A fitted model's guesses for known or invented materials (not calculations).

compound	symmetry	case	functional	result
Ag2Sm3Rb13Sb8	P4mm, No. 99	-	ML-r²SCAN	average lattice thermal conductivity κL at 300 K without isotope scattering (Boltzmann transport equation, r2SCAN) 0.41 W/(m·K)
Zr3(P2S6)2S2	C2/m	-	ML-r²SCAN	average lattice thermal conductivity κL at 300 K without isotope scattering (Boltzmann transport equation, r2SCAN) 1.91 W/(m·K)
HfSnO4	P-421m	-	ML-r²SCAN	average lattice thermal conductivity κL at 300 K without isotope scattering (Boltzmann transport equation, r2SCAN) 22.8 W/(m·K)
Rb2GeAs2	C2	-	ML-r²SCAN+rVV10	average lattice thermal conductivity κL at 300 K without isotope scattering (Boltzmann transport equation, r2SCAN) 0.73 W/(m·K)
TlCaTiNbO6	R3	at 300 K	ML-r²SCAN	kL (no isotope scattering) 2.32 W/(m·K)
Pd3Zr2K8F28	C2/c, No. 15	at 300 K	ML-r²SCAN	kL (no isotope scattering) 0.57 W/(m·K)
NbTaLi6Se8S	Pnma, No. 62	at 300 K	ML-r²SCAN	kL (no isotope scattering) 0.86 W/(m·K)
Cu15CrTi8K14S32	P-1, No. 2	temperature: 300	ML-r²SCAN	average lattice thermal conductivity κL at 300 K without isotope scattering (Boltzmann transport equation, r2SCAN) 0.70 W/(m·K)
CrCoLi2O4	P2/m, No. 10	at 300 K	ML-r²SCAN+U	kL (no isotope scattering) 20.0 W/(m·K)
Rb2AcUSe4	P2/m	at 300 K	ML-r²SCAN+rVV10	kL (no isotope scattering) 2.54 W/(m·K)
tungsten sulfoselenide	P63mc, No. 186	-	ML-r²SCAN+rVV10	average lattice thermal conductivity κL at 300 K without isotope scattering (Boltzmann transport equation, r2SCAN) 75 W/(m·K)
InVO5P	P-1, No. 2	at 300 K	ML-r²SCAN+U	kL (no isotope scattering) 5.7 W/(m·K)
Al3Ca2Li9SbN9	C2/m, No. 12	temperature: 300	ML-r²SCAN+rVV10	average lattice thermal conductivity κL at 300 K without isotope scattering (Boltzmann transport equation, r2SCAN) 6.5 W/(m·K)
AgRuOF4	P-1	at 300 K	ML-r²SCAN+U	kL (no isotope scattering) 1.09 W/(m·K)
KRuP2O8	P-1, No. 2	temperature: 300	ML-r²SCAN	average lattice thermal conductivity κL at 300 K without isotope scattering (Boltzmann transport equation, r2SCAN) 2.22 W/(m·K)
HgCdAl6Li2As8	P-43m, No. 215	-	ML-r²SCAN	average lattice thermal conductivity κL at 300 K without isotope scattering (Boltzmann transport equation, r2SCAN) 6.5 W/(m·K)
Cd6Hg3As2Se3O9	P-1	at 300 K	ML-r²SCAN+rVV10	kL (no isotope scattering) 0.69 W/(m·K)
HgZn2Si3As6	C2	temperature: 300	ML-r²SCAN	average lattice thermal conductivity κL at 300 K without isotope scattering (Boltzmann transport equation, r2SCAN) 5.5 W/(m·K)
AlMg2LiS4	I-42m, No. 121	temperature: 300	ML-r²SCAN	average lattice thermal conductivity κL at 300 K without isotope scattering (Boltzmann transport equation, r2SCAN) 18.1 W/(m·K)
Lu2Na14As14C8O19	P-3m1, No. 164	-	ML-r²SCAN	average lattice thermal conductivity κL at 300 K without isotope scattering (Boltzmann transport equation, r2SCAN) 1.58 W/(m·K)
NaBa4B3N6	Im-3m	at 300 K	ML-r²SCAN	kL (no isotope scattering) 2.28 W/(m·K)
In4Rb9As7	P-1, No. 2	temperature: 300	ML-r²SCAN	average lattice thermal conductivity κL at 300 K without isotope scattering (Boltzmann transport equation, r2SCAN) 0.33 W/(m·K)
ScHO	F-43m, No. 216	temperature: 300	ML-r²SCAN	average lattice thermal conductivity κL at 300 K without isotope scattering (Boltzmann transport equation, r2SCAN) 27.9 W/(m·K)
RhYZn3O6	R-3c, No. 167	at 300 K	ML-r²SCAN	kL (no isotope scattering) 5.3 W/(m·K)
Sc4SiTe4	C2/m, No. 12	at 300 K	ML-r²SCAN+rVV10	kL (no isotope scattering) 5.2 W/(m·K)
rubidium niobate	Amm2, No. 38	at 300 K	ML-r²SCAN+U	kL (no isotope scattering) 5.6 W/(m·K)
dysprosium orthogallate	P63cm, No. 185	temperature: 300	ML-r²SCAN	average lattice thermal conductivity κL at 300 K without isotope scattering (Boltzmann transport equation, r2SCAN) 12.7 W/(m·K)
Ga2Si2Ag2Sb2Mo4O23	R3m, No. 160	-	ML-r²SCAN	average lattice thermal conductivity κL at 300 K without isotope scattering (Boltzmann transport equation, r2SCAN) 1.01 W/(m·K)
In2VO8As	I-4m2, No. 119	-	ML-r²SCAN	average lattice thermal conductivity κL at 300 K without isotope scattering (Boltzmann transport equation, r2SCAN) 4.6 W/(m·K)
Pm4As6P2H3BrO24	C2/m	at 300 K	ML-r²SCAN	kL (no isotope scattering) 1.61 W/(m·K)
FeZnHo2Na6S8	Pnma, No. 62	temperature: 300	ML-r²SCAN+rVV10	average lattice thermal conductivity κL at 300 K without isotope scattering (Boltzmann transport equation, r2SCAN) 1.57 W/(m·K)
VBaRbSe2S2	P1, No. 1	at 300 K	ML-r²SCAN+rVV10	kL (no isotope scattering) 0.45 W/(m·K)